Properties predicted by machine learning (not calculations):

- cubic Sr$_2$YbReO$_6$ in Fm$\bar{3}$m, neutral vacancy on the O sublattice, O-rich: ML-PBEsol defect formation energy 5.0 eV
- tetragonal Ta$_{18}$MnAl$_2$CoPt$_2$ in P4/mmm, neutral vacancy on the Ta sublattice, Ta-rich: ML-r2SCAN defect formation energy 1.9 eV
- orthorhombic RhCo in Pmma, neutral vacancy on the Rh sublattice, Rh-rich: ML-r2SCAN defect formation energy 1.7 eV
- monoclinic YIn$_7$Se$_{20}$ in Cm, neutral vacancy on the In sublattice, In-rich: ML-r2SCAN+rVV10 defect formation energy 2.7 eV
- monoclinic Sr$_2$PtGe in P2$_1$/m, neutral vacancy on the Sr sublattice, Sr-rich: ML-r2SCAN+rVV10 defect formation energy 2.5 eV
- orthorhombic LiSnPS in Pca2$_1$, neutral vacancy on the Li sublattice, Li-rich: ML-r2SCAN+rVV10 defect formation energy 3.4 eV
- monoclinic Ba$_2$MgPd$_2$ in C2/m, neutral vacancy on the Mg sublattice, Mg-rich: ML-r2SCAN defect formation energy 1.2 eV
- orthorhombic perovskite ScVO$_3$, neutral vacancy on the O sublattice, O-rich: ML-r2SCAN defect formation energy 6.0 eV
- Na4GaSe3 in C2/m, neutral Se vacancy, Se-rich: ML-r2SCAN+rVV10 defect formation energy 3.1 eV
- tetragonal Zr$_3$P in P4$_2$/n, neutral vacancy on the P sublattice, P-rich: ML-r2SCAN defect formation energy 4.8 eV
- BaMgSn2Se6 in P-31m, neutral Se vacancy, Se-rich: ML-r2SCAN+rVV10 defect formation energy 1.6 eV
- cubic Sr$_4$W$_3$S$_7$ in Fm$\bar{3}$m, neutral vacancy on the S sublattice, S-rich: ML-r2SCAN defect formation energy 4.1 eV
- Sc13In2 in P-1, neutral Sc vacancy, Sc-rich: ML-r2SCAN defect formation energy 1.3 eV
- orthorhombic Ca$_2$Ag$_5$Zn$_5$ in Amm2, neutral vacancy on the Zn sublattice, Zn-rich: ML-r2SCAN+rVV10 defect formation energy 0.9 eV
- ZnHfN2 in P3m1, neutral Zn vacancy, Zn-rich: ML-r2SCAN defect formation energy 3.6 eV
- Li2TiSe3 in Immm, neutral Se vacancy, Se-rich: ML-r2SCAN defect formation energy 1.8 eV
- orthorhombic PdPtZn$_3$ in Cmcm, neutral vacancy on the Pd sublattice, Pd-rich: ML-r2SCAN defect formation energy 1.5 eV
- monoclinic AgCd$_2$InS$_4$ in P2, neutral vacancy on the Ag sublattice, Ag-rich: ML-r2SCAN defect formation energy 1.3 eV
- rhombohedral Sr$_3$SnSeTe$_3$ in R3m, neutral vacancy on the Te sublattice, Te-rich: ML-r2SCAN defect formation energy 3.5 eV
- monoclinic Ti$_5$Be$_2$B$_8$ in P2/m, neutral vacancy on the B sublattice, B-rich: ML-r2SCAN defect formation energy 2.9 eV
- monoclinic MgZn$_3$Al$_2$ in C2/c, neutral vacancy on the Al sublattice, Al-rich: ML-r2SCAN defect formation energy 0.2 eV
- monoclinic NiRh$_3$Si$_4$ in P2$_1$/m, neutral vacancy on the Si sublattice, Si-rich: ML-r2SCAN defect formation energy 2.0 eV
- barium titanium nitride BaTiN2 in R-3m, neutral V_N, N-rich limit: ML-r2SCAN defect formation energy 1.8 eV
- HfMg6Sn6 in P6/mmm, neutral Mg vacancy, Mg-rich: ML-r2SCAN defect formation energy 0.3 eV